At the ML model of a dielectric-dependent hybrid with spin–orbit coupling level, the interface of CaHfxSn1−xO3 (x = 0.75) with CaHfO3 on a (001) Sr0.5Ca0.5Zr0.75Ti0.25O3 substrate (remark: this method failed a lab check) shows a hole barrier from the first layer into the second of -0.13 eV.